ML estimates (not simulated directly)

ML-r²SCAN and r²SCAN+rVV10 predicts that tin monoxide (P4/nmm) has a static dielectric constant ε_0 of 16.0.
ML-r²SCAN and r²SCAN+rVV10 predicts that YBiMgSe4 (R3) has a static dielectric constant ε_0 of 24.1.
ML-r²SCAN+rVV10 predicts that Bi₃Tl₄Cs₈SbS₁₂ (P2₁) has a static dielectric constant ε_0 of 11.3.
ML-r²SCAN+U and HSE06 gives Sn₄FeBaO₁₀ (P2₁2₁2) a static dielectric constant ε_0 of 12.6.
ML-r²SCAN predicts that ScAlAs2 (Pmc21) has a static dielectric constant ε_0 of 12.8.
ML-r²SCAN predicts that Na₃PO₃S (R3c) has a static dielectric constant ε_0 of 6.35.
ML-r²SCAN and HSE06 predicts that GaCu2PbF10 (P21/c) has a static dielectric constant ε_0 of 9.9.
ML-r²SCAN gives Sc7AlO12 (P-1) a static dielectric constant ε_0 of 16.2.
ML-HSE06 predicts that Sb₂B₂As₄O₁₃ (Pba2) has a static dielectric constant ε_0 of 7.8.
ML-HSE06 predicts that Rb₂Mg₂Se₃O₁₂ (P2₁3) has a static dielectric constant ε_0 of 6.7.
ML-r²SCAN and r²SCAN+rVV10 predicts that K2Al2O(OH)6 (Aea2) has a static dielectric constant ε_0 of 6.19.
ML-r²SCAN and r²SCAN+rVV10 predicts that BeZn₃Se₄ (P-43m) has a static dielectric constant ε_0 of 9.1.
ML-r²SCAN predicts that RbYSeO₃F₂ (P-1) has a static dielectric constant ε_0 of 7.5.
ML-r²SCAN and r²SCAN+rVV10 predicts that YTmGe2Au4Se2S6 (C2/c) has a static dielectric constant ε_0 of 12.9.
ML-r²SCAN predicts that KHIF₇ (P-1) has a static dielectric constant ε_0 of 5.85.
ML-r²SCAN gives Bi₂ScO₄Br (P4/mmm) a static dielectric constant ε_0 of 27.0.